Estimated by a model fitted to DFT

We ran ML-estimated r²SCAN+rVV10 on La(111) in contact with Al-ended 211 MAX-type Ta2AlC(0001) (remark: this method has passed no lab check, and failed one on pairs that react) and found that its W_sep is 2.5 J m-2.
We ran ML-estimated r²SCAN+rVV10 on β-MoTe2(001) on Cu3Ge(001) and found that its W_sep is 0.8 J m-2.
When Ce(001) in contact with Nb-ended 211 MAX-type Nb2AlC(0001) is calculated with ML-estimated r²SCAN+rVV10 (remark: this method has passed no lab check, and failed one on pairs that react), the W_sep is 3.4 J m-2.
When Hf2Si(101) on IrSi(010) is calculated with ML-estimated r²SCAN+rVV10, the W_sep is 3.9 J m-2.
When AlTaO4(010) on AgInO2(11-20) is calculated with ML-estimated r²SCAN+rVV10, the W_sep is 1.1 J m-2.
When Y4C5(110) on BaSi2O5(100) is calculated with ML-estimated r²SCAN+rVV10 (remark: this method failed a lab check: work of separation), the W_sep is 0.8 J m-2.
We ran ML-estimated r²SCAN+rVV10 on Ti3O(0001) on Ni3N(0001) and found that its W_sep is 6.2 J m-2.
We ran ML-estimated r²SCAN+rVV10 on Pmmn TaNi3(001) on Pm-3m SmRh(111) and found that its W_sep is 3.8 J m-2.